PdMnGe in P4/nmm
functional: ML-r2SCAN
absorption cross section per unit volume of a small sphere in water from 700 to 1350 nm: 5.8 μm²/μm³